Estimated by a model fitted to DFT

estimated HSE06 gives Cl on O's site next to W on Al's site in θ-Al2O3 (remark: shallow levels aren't counted) a +3/+2 level, VBM-referenced of 2.17 eV.
estimated HSE06 predicts that the nearest-neighbour pair of one Y atom in place of a host Hf atom and Mo substituting for Hf in ferroelectric orthorhombic HfO2 has a complex binding energy for total charge -2 of -0.09 eV.
ML-HSE06 gives Ba on Si's site next to Be on C's site in 3C-SiC in F-43m a binding energy (positive if they attract) (Ba_Si(+1) + Be_C(0) → Ba_Si–Be_C(+1)) of 3.32 eV.
surrogate HSE06 gives a complex of substitutional O on the N sublattice and an extra, interstitial Cr atom in wurtzite GaN in P63mc (remark: shallow levels aren't counted) a +1/0 thermodynamic level (from VBM) of 3.17 eV.